Surrogate-model predictions

Q: What does ML-estimated r2SCAN+rVV10 give for P63/mmc Sr(10-10) on Fm-3m ThN(100)?
A: The W_sep is 0.97 J/m^2.